Machine-learned estimates follow: all values approximate what the named method would give, and none is a calculation or measurement. Some random noise has been added.

If you need the pairing energy (isolated defects minus complex) for neutral pair from neutral constituents for the Zn-Ag pair (Znᵢ–Agᵢ) in zincblende Si₀.₅Ge₀.₅ (an ordered alloy), ML-estimated DFT-HSE06 gives 0.6 eV.
ML-estimated r2SCAN+rVV10 puts the relaxed work of adhesion for the In (101)/RuO2 (110) interface after the addition of Cl impurities at 9.2e14 cm⁻² (remark: this method has passed no lab check, and failed one on pairs that react) at about 1.43 J m⁻².
Note on interstitial Ta next to interstitial vanadium in diamond cubic Si (Fd-3m): complex binding energy for neutral pair from neutral constituents (> 0 is attractive) with ML-estimated DFT-HSE06 is about 0.9 eV.
The ML-estimated DFT-HSE06 data give the binding energy (energy released on pairing) for neutral pair from neutral constituents for C on O's site next to interstitial vanadium in rutile SnO2 (P42/mnm) as 4.4 eV.
For H in an interstitial position complexed with O-site Cl in rock-salt magnesium oxide, the ML-estimated DFT-HSE06 pair binding energy for neutral pair from neutral constituents (isolated defects minus complex) is 0.6 eV.
ML-estimated DFT-HSE06 puts the pairing energy for neutral pair from neutral constituents (positive if bound) for a defect pair of an indium-on-silicon substitution and a tin-on-silicon substitution (InSi–SnSi) in zincblende SiGe (an ordered alloy) at about 0.1 eV.
If ML-estimated DFT-r2SCAN is used for an interface between a-Ga0.9Al0.1O1.5 and Si (100) containing the Ta interstitial (remark: an idealized interface; a learned potential made the glass), the resulting dopant segregation energy (best interface site relative to the semiconductor interior, negative if the interface is preferred) is -4.16 eV.
With ML-estimated DFT-r2SCAN, the dopant segregation energy (positive if the dopant prefers the semiconductor interior to every interface site) for B on the Si sublattice in the interfacial region of a-SnO2/Si (100) (remark: an idealized interface; a learned potential made the glass) is about -0.4 eV.
This section concerns an interface holding C at 11.4 atoms per nm² between Pd (001) and C-ended WC (0001) (remark: this method has passed no lab check, and failed one on pairs that react), whose work of separation after relaxation in ML-estimated r2SCAN+rVV10 is 3.1 J m⁻².
Property: interfacial work of separation; system: Pb (111) deposited over a sheet density of 2.7e14 Cl atoms per cm² on RuB2 (110) (remark: not checked against measurements); ML-estimated DFT-r2SCAN value: 0.6 J m⁻².
Entry for the vacancy-P pair (V_Hf–P_Hf) in HZO (Pc, modeled as an ordered alloy): ML-estimated DFT-HSE06 complex binding energy (neutral pair from neutral constituents, positive = bound) = 4.62 eV.
At the ML-estimated DFT-r2SCAN level, the energy of segregation (dopant at the optimal interface site minus dopant in the semiconductor) for an interstitial Cu atom at the junction of Lu3Si5 (AlB2 type with ordered vacancies) and Si (111) (remark: an idealized interface) is -0.68 eV.
